Estimated by a model fitted to DFT

## B2 LiTl(100)/hexagonal PdTe(10-11) stack
estimated r²SCAN+rVV10 results
work of separation per unit area: 1.63 J/m2

## hexagonal Ru7B3(10-10)/hexagonal CdS(11-20) stack
estimated r²SCAN+rVV10 results
remark: this method failed a lab check: work of separation
work of separation per unit area: 1.74 J/m2

## rhombohedral LaCuO2(01-12)/rhombohedral KLaTe2(01-12) stack
estimated r²SCAN+rVV10 results
work of separation per unit area: 0.53 J/m2

## α-Ti3SiC2(0001)/cubic TbHg(100) stack
estimated r²SCAN+rVV10 results
work of separation per unit area: 3.41 J/m2

## 1T-PtTe2(0001)/hexagonal NbAu2(10-11) stack
estimated r²SCAN+rVV10 results
work of separation per unit area: 1.43 J/m2

## P-3m1 Zr5Te6(10-11) on Pm-3m VTc(110)
estimated r²SCAN+rVV10 results
work of separation per unit area: 2.15 J/m2

## trigonal Hf2N2S(0001)/hexagonal CaAgP(10-10) stack
estimated r²SCAN+rVV10 results
work of separation per unit area: 1.09 J/m2

## Pm-3m FeRh(110) on P63/mmc NiAs(10-10)
estimated r²SCAN+rVV10 results
work of separation per unit area: 2.67 J/m2

## cubic Ni3Ge(110)/trigonal MgI2(0001) stack
estimated r²SCAN+rVV10 results
remark: this method failed a lab check: work of separation
work of separation per unit area: 0.84 J/m2

## F-43m BN(110) on Fm-3m RbCl(100)
estimated r²SCAN+rVV10 results
work of separation per unit area: 0.29 J/m2

## Pm-3m LiTl(110) on Pm-3m YPt3(100)
estimated r²SCAN+rVV10 results
work of separation per unit area: 3 J/m2

## WC-type ZrTe(11-20)/wolframite-type ZnWO4(110) stack
estimated r²SCAN+rVV10 results
remark: this method failed a lab check: work of separation
work of separation per unit area: 1.55 J/m2

## orthorhombic MgSiN2(010)/monoclinic YTaO4(001) stack
estimated r²SCAN+rVV10 results
work of separation per unit area: 2.84 J/m2

## Ni(111)/scheelite-type CaWO4(112) stack
estimated r²SCAN+rVV10 results
remark: this method failed a lab check: a work of adhesion's change between two substrates
interface separation energy: 0.92 J/m2

## rhombohedral Bi(0001)/hexagonal Ru(0001) stack
estimated r²SCAN+rVV10 results
work of separation per unit area: 1.6 J/m2

## monoclinic MgWO4(010)/tetragonal Sr2ZnN2(110) stack
estimated r²SCAN+rVV10 results
work of separation per unit area: 0.88 J/m2

## cubic Mg2Ge(110)/half-Heusler DyNiSb(110) stack
estimated r²SCAN+rVV10 results
work of separation per unit area: 1.84 J/m2

## hexagonal La(0001)/α-Ga(001) stack
estimated r²SCAN+rVV10 results
work of separation per unit area: 2.5 J/m2

## Tl(0001)/CuAl2-type Mo2B(101) stack
estimated r²SCAN+rVV10 results
remark: this method has passed no lab check, and failed one on pairs that react
interface separation energy: 1.99 J/m2

## orthorhombic YSi(001)/zircon-type NbBO4(100) stack
estimated r²SCAN+rVV10 results
remark: this method failed a lab check: work of separation
work of separation per unit area: 2.19 J/m2

## Pm-3m MgAu(110) on I4/mcm V5Si3(110)
estimated r²SCAN+rVV10 results
work of separation per unit area: 2.79 J/m2

## P3121 BeF2(10-10) on I-42d CuGaSe2(101)
estimated r²SCAN+rVV10 results
work of separation per unit area: 0.59 J/m2

## Pnma Ru4Si3(001) on Fm-3m Au(100)
estimated r²SCAN+rVV10 results
work of separation per unit area: 2.8 J/m2

## Pm-3m TmTl(100) on P63mc MoN(10-10)
estimated r²SCAN+rVV10 results
work of separation per unit area: 3.66 J/m2